Estimates for ideal, clean interfaces

formula; method; remark; result
Im-3m Cs(100) on I4/m Ti4O5(100); ML-estimated r²SCAN+rVV10; -; work per unit area to separate the interface into two free surfaces 0.8 J/m2
Fd-3m YIr2(110) on P21/c SrNb2O6(010); ML-estimated r²SCAN+rVV10; this method failed a lab check: work of separation; work per unit area to separate the interface into two free surfaces 1.7 J/m2
Fm-3m Co (100) on Pbcn V2C (111); ML-estimated r²SCAN+rVV10; -; work per unit area to separate the interface into two free surfaces 4.5 J/m2
Fm-3m NdSe (100) on Fm-3m LuS (100); ML-estimated r²SCAN+rVV10; -; work per unit area to separate the interface into two free surfaces 0.8 J/m2
P4/nmm CuMnAs(100) on R-3m NaRhO2(10-14); ML-estimated r²SCAN+rVV10; this method failed a lab check: work of separation; work per unit area to separate the interface into two free surfaces 2.2 J/m2
Fm-3m ThN (100) on P4/mbm Hf3Si2 (100); ML-estimated r²SCAN+rVV10; -; work per unit area to separate the interface into two free surfaces 3 J/m2
Fm-3m GdSb (100) on F-43m CdSe (100); ML-estimated r²SCAN+rVV10; this method failed a lab check: work of separation; work per unit area to separate the interface into two free surfaces 1 J/m2
P-6m2 WC(11-20) on Cmcm BaPdS2(010); ML-estimated r²SCAN+rVV10; this method failed a lab check: work of separation; work per unit area to separate the interface into two free surfaces 1.4 J/m2
β-gallia-type Ga2O3 (100) covered by Na (110); ML-estimated r²SCAN+rVV10; this method failed a lab check: a work of adhesion's change between two substrates; reversible work per unit area to separate the interface into two free surfaces 0.8 J/m2
Pm-3n W(110) on I4/mcm Ta5Si3(110); ML-estimated r²SCAN+rVV10; -; work per unit area to separate the interface into two free surfaces 6.1 J/m2
Pm-3m BaMoO3 (100) on P2_13 PdGa (100); ML-estimated r²SCAN+rVV10; -; work per unit area to separate the interface into two free surfaces 1.4 J/m2
I4/mcm TiSb2 (112) on P6_3/mmc Cr2AlC (0001); ML-estimated r²SCAN+rVV10; -; work per unit area to separate the interface into two free surfaces 3.6 J/m2
P6_3/mmc Ti (0001) on P6/mmm YCu5 (10-10); ML-estimated r²SCAN+rVV10; -; work per unit area to separate the interface into two free surfaces 3.6 J/m2
Pnma IrSi (011) on Pnnm FeP2 (010); ML-estimated r²SCAN+rVV10; this method failed a lab check: work of separation; work per unit area to separate the interface into two free surfaces 2.4 J/m2
Cmc2_1 MoP2 (010) on P6_3/mmc Tl (10-10); ML-estimated r²SCAN+rVV10; -; work per unit area to separate the interface into two free surfaces 1.1 J/m2
I4/mmm In (001) on Fd-3m NdPt2 (100); ML-estimated r²SCAN+rVV10; -; work per unit area to separate the interface into two free surfaces 2.5 J/m2